CaGaPt14 (space group Imm2, orthorhombic) by ML-DFT-r2SCAN => absorption of a small sphere in water (400 to 700 nm) 14.6 μm²/μm³
Y2ZnGa (space group P4/mmm) by ML-DFT-r2SCAN => interband ε2 (0.75 eV) 8.5
KGa13 (space group Fm-3c, cubic) by ML-DFT-r2SCAN => wavelength (dip in reflectance) 564 nm
YPd2In (space group P4/mmm, tetragonal) by ML-DFT-r2SCAN => states at the Fermi level 0.427 per eV per atom